Compound; Symmetry; Case; Theory; Remark; Result
NaCrSnS4; Pm, No. 6; -; ML-r2SCAN and r2SCAN+rVV10; -; high-frequency dielectric constant ε∞ 6.34
Cs2SbBr5; I4mm, No. 107; -; ML-r2SCAN; without LO-TO splitting; highest Γ-point phonon frequency 206 1/cm
La4Cd2Bi6Te10Pb3Se10; Cm; -; ML-r2SCAN+rVV10; -; predicted electronic band gap 0.95 eV
wurtzite-stannite Cu2CdSnS4; -; -; ML-r2SCAN; -; bulk modulus 71 GPa
KNbO3/BaxSr1−xZrO3 (x = 0.5) heterojunction on a (001) BaSn0.25Ti0.75O3 substrate; -; -; an ML model of a dielectric-dependent hybrid + SOC; this method failed a lab check; conduction-band offset (Ba0.5Sr0.5ZrO3 minus KNbO3) 2.25 eV
BaSr3Ca2Mo2O12; P21212; -; ML-r2SCAN+rVV10; -; bulk modulus 125 GPa
Sr3Sc3Ga3H4O10; P-1, No. 2; neutral Sc vacancy, Sc-rich regime; ML-r2SCAN; -; E_form 11.28 eV
Ba6La4Si9N5; F-43m, No. 216; La vacancy diffusion, path: the easiest; ML-r2SCAN on a learned potential's paths; -; Em 1.98 eV
K2Sn(BO3)2; R-3m; (10-14) surface, from the bulk band edges; ML-r2SCAN; -; ionization potential 5.49 eV
MgCO3; R-3c, No. 167; N at the O position, Δμ at the growth limit of lowest defect ΔHf; ML-r2SCAN with HSE06 band edges; further charges may be stable; defect formation energy with EF halfway between the VBM and CBM 2.81 eV
LaPd3; Pmmn, No. 59; -; ML-r2SCAN; -; formation enthalpy -0.78 eV per atom
Mg3TiSe5; C2/c, No. 15; -; ML-r2SCAN; -; electronic contribution to the dielectric constant from r2SCAN 9.5
P4/nmm TmOI(001) on R-3m KHoS2(10-14); -; -; ML-r2SCAN+rVV10 with HSE06 band edges; 4f levels left out; valence-band offset (TmOI minus KHoS2) -1.33 eV
cubic Ir3Ge7(110) on top of cubic CeO2(111); -; -; ML-r2SCAN+rVV10 with HSE06 band edges; this method failed a lab check; n-type Schottky barrier 0.73 eV
Pd3Tl gate electrode on a-Al2O3; -; -; ML-r2SCAN; a learned potential made the glass; unrelaxed work of separation 0.63 J m⁻²
TeO2Cl2; Pmc21; Cl vacancy; ML-DD-RSH-CAM; further charges may be stable; (+1/0) donor level above the valence band 3.08 eV